Estimates for ideal, clean interfaces

We ran estimated r2SCAN+rVV10 on CaTi2O4(001) [Cmcm] on top of PdGa(100) [P213] and found that its W_sep is 1.6 J m-2.
We ran estimated r2SCAN+rVV10 on V6C5(0001) [P3112] on top of Yb(111) [Fm-3m] and found that its W_sep is 3.1 J m-2.
We ran estimated r2SCAN+rVV10 on the CuZn(110)–SiO2(100) (rutile type) interface (remark: this method failed a lab check: a work of adhesion's change between two substrates) and found that its W_sep is 0.3 J m-2.
When P4/mmm MnAl(001) on Fd-3m Ge(110) is calculated with estimated r2SCAN+rVV10 (remark: this method failed a lab check: work of separation), the W_sep is 2.8 J m-2.